Machine-learning estimates, not calculations

Task: estimate the ML-r2SCAN+rVV10 result for hexagonal WS₂ (0001) covered by tetragonal TiSb₂ (112) (remark: this method failed a lab check: work of separation).
Answer: separation work 0.4 J/m2

Q: What does ML-r2SCAN+rVV10 give for the FeSi-structured CoSi (110)–Bi (0001) interface (remark: this method has passed no lab check, and failed one on pairs that react)?
A: The ideal work of separation (W_sep) is 0.8 J/m2.

Q: What does ML-r2SCAN+rVV10 give for cubic Nb₃Pt (100) covered by orthorhombic NiSi (001)?
A: The separation work is 4.7 J/m2.

Q: What does ML-r2SCAN+rVV10 give for cubic NaBr (100) covered by tetragonal Ta₂Si (101) (remark: this method failed a lab check: work of separation)?
A: The separation work is 0.6 J/m2.

Q: What does ML-r2SCAN+rVV10 give for Fd-3m Ti2C(100) on Pmmn TaNi3(010)?
A: The separation work is 5.1 J/m2.

Q: What does ML-r2SCAN+rVV10 give for the anti-rutile-structured Ti₂N (110)–Ba (110) interface (remark: this method has passed no lab check, and failed one on pairs that react)?
A: The ideal work of separation (W_sep) is 1.7 J/m2.

Task: estimate the ML-r2SCAN+rVV10 result for monoclinic As₂Se₃ (010) covered by rhombohedral KDyS₂ (101̄4).
Answer: separation work 0.4 J/m2

Task: estimate the ML-r2SCAN+rVV10 result for cubic Cu₃NbS₄ (110) covered by monoclinic Ta₂Se₃ (101̄) (remark: this method failed a lab check: work of separation).
Answer: separation work 0.5 J/m2

Q: What does ML-r2SCAN+rVV10 give for hexagonal CaAgP (101̄0) covered by orthorhombic Zr₂Se (010) (remark: this method failed a lab check: work of separation)?
A: The separation work is 2.4 J/m2.

Q: What does ML-r2SCAN+rVV10 give for monoclinic Sr₂B₂O₅ (100) covered by marcasite-type NiSb₂ (010) (remark: this method failed a lab check: work of separation)?
A: The separation work is 0.5 J/m2.

Q: What does ML-r2SCAN+rVV10 give for Pm-3m NbRh3(111) on P-3m1 La2O2Se(0001) (remark: this method failed a lab check: work of separation)?
A: The separation work is 1.7 J/m2.

Q: What does ML-r2SCAN+rVV10 give for rutile-type RuO₂ (110) covered by TaN (101̄0) [P6̄m2]?
A: The separation work is 2.2 J/m2.

Q: What does ML-r2SCAN+rVV10 give for I4/mcm CsN3(110) on I-42m Ag2BaGeS4(110)?
A: The separation work is 0.6 J/m2.

Q: What does ML-r2SCAN+rVV10 give for D03 Fe₃Si (111) covered by tetragonal NbAs (101)?
A: The separation work is 3.6 J/m2.

Task: estimate the ML-r2SCAN+rVV10 result for orthorhombic MgB₄ (101) covered by cubic TbNiSb (110).
Answer: separation work 2.1 J/m2

Q: What does ML-r2SCAN+rVV10 give for R-3m RbNdS2(0001) on P63mc CdSe(0001)A?
A: The separation work is 0.3 J/m2.

Q: What does ML-r2SCAN+rVV10 give for Fm-3m MgO(100) on Ibam SiS2(110)?
A: The separation work is 0.2 J/m2.

Task: estimate the ML-r2SCAN+rVV10 result for B2 SmRh (111) covered by bct In (101).
Answer: separation work 2.5 J/m2

Task: estimate the ML-r2SCAN+rVV10 result for cubic Mo₃Ga (111) covered by monoclinic Co₂Al₉ (101).
Answer: separation work 4.3 J/m2

Q: What does ML-r2SCAN+rVV10 give for cubic AlAs (111)A covered by hexagonal CdS (101̄0)?
A: The separation work is 1.2 J/m2.

Task: estimate the ML-r2SCAN+rVV10 result for Pm-3m HoMg(100) on Fm-3m LiI(100) (remark: this method failed a lab check: work of separation).
Answer: separation work 0.6 J/m2

Task: estimate the ML-r2SCAN+rVV10 result for orthorhombic SrZrO₃ (001) covered by cubic NiAl (110) (remark: this method failed a lab check: work of separation).
Answer: separation work 1.5 J/m2

Q: What does ML-r2SCAN+rVV10 give for antifluorite Rh₂P (111) covered by hexagonal TiB₂ (0001)?
A: The separation work is 4.7 J/m2.

Task: estimate the ML-r2SCAN+rVV10 result for tetragonal SnO₂ (110) covered by orthorhombic AuSn₄ (010) (remark: this method failed a lab check: work of separation).
Answer: separation work 1.2 J/m2

Task: estimate the ML-r2SCAN+rVV10 result for tetragonal BaCu₂O₂ (112) covered by face-centered cubic Pd (111) (remark: this method failed a lab check: work of separation).
Answer: separation work 1.6 J/m2

Q: What does ML-r2SCAN+rVV10 give for Pbcn V2C(110) on R-3 BaSnF6(01-12) (remark: this method failed a lab check: work of separation)?
A: The separation work is 2.8 J/m2.

Q: What does ML-r2SCAN+rVV10 give for P63/mmc Ti(0001) on Pnma Ni2Si(001)?
A: The separation work is 5 J/m2.

Task: estimate the ML-r2SCAN+rVV10 result for Pnma Ca3SiO(001) on Fm-3m CdF2(110).
Answer: separation work 2.2 J/m2

Q: What does ML-r2SCAN+rVV10 give for tetragonal AuI (001) covered by hexagonal BeO (101̄0)?
A: The separation work is 0.3 J/m2.

Q: What does ML-r2SCAN+rVV10 give for loellingite FeAs₂ (001) covered by 4H-CdBr₂ (0001)?
A: The separation work is 0.4 J/m2.

Q: What does ML-r2SCAN+rVV10 give for hexagonal Ta₂AlC (0001) covered by cubic ZrB₁₂ (110)?
A: The separation work is 5.3 J/m2.

Task: estimate the ML-r2SCAN+rVV10 result for pyrochlore Gd₂Ti₂O₇ (100) covered by tetragonal Ta₄N₅ (001) (remark: this method failed a lab check: work of separation).
Answer: separation work 2 J/m2